Estimates, from a fitted model

Columns: ML-estimated melting point [K]; ML-estimated formation enthalpy [eV atom⁻¹]
SrIn4S7, 1316 -1.04
CuIn2Te3I, 999 -0.40
CsLi2, 429 0.02
CuNa, 605 0.13
SrNb2, 1491 0.16
K0.1Rb0.9Cl, 921 -2.24
Mg3Ge, 1009 -0.22
ScBr3, 1009 -1.99
Tl6Mo2SeS6, 849 -0.52
NaHfF5, 971 -3.78
Li2Al2N2O, 1750 -1.81
CaAu (Cmcm), 1305 -0.73
SrW2O7, 1411 -2.50
Rb2LaBr5 (Pnma), 897 -2.20
AsCl5, 248 -0.59
CoSnBi (P-62m), 965 -0.02
TbHgI5, 734 -1.02
TcClO3, 407 -1.15
Ho2HgI7, 831 -1.29
TiN2, 2027 -1.07
CeNa8O6, 1287 -2.01
Gd2S3O12, 1110 -2.39
Cs3Li12Sb3As2, 1089 -0.69
SbFe2, 1206 0.02
Cs3EuBr6, 927 -2.08
Gd2Mn2O7, 2003 -2.88
La3CrCoO7, 2168 -3.09
Na2MnZn2F10, 901 -2.73
K6YbNd2Br15, 916 -2.11
LaScS3, 1845 -2.36
K2HfCl6, 1015 -2.27
PH5, 124 0.05